| Crystal | Symmetry | Case | Theory | Result |
|---|---|---|---|---|
| Ni3Mg13 | Pm-3m | (111) surface | ML-RPBE | adsorption energy of atomic hydrogen at the GGA-RPBE level -0.37 eV |
| TaC (10-12) | P-6m2, hexagonal | - | an ML model of the study of adsorption in HSE06 (starting from r2SCAN's structures) | HSE06 adsorption energy of O -2.29 eV |
| AgRh2Zn2 | C2/m | (11-2) surface | an ML model of the study of adsorption in HSE06 (starting from r2SCAN's structures) | HSE06 adsorption energy of H -0.67 eV |
| FeGe | P6/mmm | (0001) surface | ML-DFT-r2SCAN | r²SCAN ΔE_ads(O) -0.15 eV |
| Rh7Sc2Nb12Mo8Te8S32 | R3m | (0001) surface | ML-RPBE | adsorption energy of atomic hydrogen at the GGA-RPBE level -0.17 eV |
| ZrTi9N9 | P-1 | (-121) surface | an ML model of the study of adsorption in HSE06+D4 (starting from r2SCAN's structures) | energy change on oxygen adsorption using the HSE06 hybrid functional with Grimme's D4 dispersion -2.15 eV |
| Ca2Mg | Cmcm | (010) surface | ML-RPBE | adsorption energy of atomic sulfur at the GGA-RPBE level -3.00 eV |
| Zr₃Co₄Zn (0001) | R-3m, rhombohedral | - | ML-DFT-r2SCAN | r²SCAN ΔE_ads(O) -2.16 eV |
| Hf2TcAl | Cmcm | (110) surface | ML-DFT-r2SCAN | r²SCAN ΔE_ads(Cl) -2.42 eV |
| CaNiSn₂ (1 3 1) | Cmcm, orthorhombic | - | ML-RPBE | adsorption energy of atomic hydrogen at the GGA-RPBE level -0.03 eV |
| KNi4Si4 | I422 | (100) surface | ML-RPBE | adsorption energy of atomic carbon at the GGA-RPBE level 2.71 eV |
| Ni4Ti3Si | P-3m1 | (0001) surface | ML-DFT-r2SCAN | r²SCAN ΔE_ads(Cl) -2.04 eV |
| SrAg₂SiS₄ (0 1 3) | I222, orthorhombic | - | an ML model of the study of adsorption in HSE06+D4 (starting from r2SCAN's structures) | energy change on hydrogen adsorption using the HSE06 hybrid functional with Grimme's D4 dispersion 1.02 eV |
| LaFe₂NiI (1 1 2) | Cmcm, orthorhombic | - | ML-RPBE | ΔE_OH* (RPBE) -1.10 eV |
| PdSnSb | P2/m | (110) surface | an ML model of the study of adsorption in HSE06 (starting from r2SCAN+rVV10's structures) | HSE06 adsorption energy of CO -0.41 eV |
| MgTiVN3 | P63mc | (11-20) surface | ML-DFT-r2SCAN | r²SCAN ΔE_ads(N) -0.13 eV |
| Y₅Bi₄Pt₆O₂₀ (1 1 0) | P4/mmm, tetragonal | - | ML-RPBE | adsorption energy of atomic hydrogen at the GGA-RPBE level -1.01 eV |
| Y₂Fe₃Si₄ (0 1 0) | Cmcm, orthorhombic | - | ML-RPBE | adsorption energy of atomic nitrogen at the GGA-RPBE level -0.89 eV |
| FeCuC | P-3m1 | (10-12) surface | ML-DFT-r2SCAN | r²SCAN ΔE_ads(O) -0.14 eV |
| TiIn₅As (0 0 1) | P4/mmm, tetragonal | - | an ML model of the study of adsorption in HSE06 (starting from r2SCAN+rVV10's structures) | HSE06 adsorption energy of O 0.60 eV |
| moncheite (PtTe₂) | - | (0001) face | ML-DFT-r2SCAN | r²SCAN ΔE_ads(H) 0.74 eV |
| Y₅ScIr₆ (1 5 1) | Cmmm, orthorhombic | - | ML-RPBE | ΔE_OOH* (RPBE) 1.95 eV |
| FePt₈ (3 0 1) | I4/mmm, tetragonal | - | an ML model of the study of adsorption in HSE06+D4 (starting from r2SCAN's structures) | energy change on oxygen adsorption using the HSE06 hybrid functional with Grimme's D4 dispersion 1.06 eV |
| Bi16MoSb15Te48 | Cm | (110) surface | an ML model of the study of adsorption in HSE06 (starting from r2SCAN's structures) | HSE06 adsorption energy of H 0.25 eV |